compound	symmetry	case	theory	ΔM_tot [Bohr magnetons]
CdGaPS	R3m	neutral S vacancy, S-rich	ML-r²SCAN+rVV10	0.01
ordered AlSb0.5As0.5	I-42d	neutral vacancy on the Sb sublattice (V_{Sb}), Sb-rich chemical potentials	ML-r²SCAN+rVV10	1.00
Cu3SO6	Pa-3	neutral Cu vacancy, Cu-rich	ML-r²SCAN	1.07
CoPSe	P213	neutral Co vacancy, Co-rich	ML-r²SCAN	1.10
Mo2OS3	P-6m2	neutral vacancy on the S sublattice (V_{S}), S-rich chemical potentials	ML-r²SCAN+rVV10	0.01
LaCu4SnP2	P4/nmm	neutral vacancy on the La sublattice (V_{La}), La-rich chemical potentials	ML-r²SCAN	0.00
IrPd2B	Pnma	neutral Ir vacancy, Ir-rich	ML-r²SCAN	0.00
NaSrAs3O9	P-1	neutral O vacancy, O-rich	ML-r²SCAN	0.00
V2PdS	P6_3/mmc	neutral vacancy on the Pd sublattice (v_{Pd}), Pd-rich chemical potentials	ML-r²SCAN	0.03
Mn (elemental manganese)	P4_2/mnm	neutral vacancy (V_{Mn}), Mn-rich chemical potentials	ML-r²SCAN	3.37
Ca6Cu2RuPtO12	P-1	neutral vacancy on the Ca sublattice (V_{Ca}), Ca-rich chemical potentials	ML-r²SCAN	0.22
LaRhHf3	I4mm	neutral La vacancy, La-rich	ML-r²SCAN	-0.01
Ba3ScRhO6	R-3c	neutral O vacancy, O-rich	ML-r²SCAN	0.00
Rb2Fe2SiHg4Se8	P-42m	neutral vacancy on the Hg sublattice (V_{Hg}), Hg-rich chemical potentials	ML-r²SCAN	0.02
Ba2PtNF5	P212121	neutral F vacancy, F-rich	ML-r²SCAN	1.01
Cs2SeO4	Pnma	neutral Se vacancy, Se-rich	ML-r²SCAN	0.00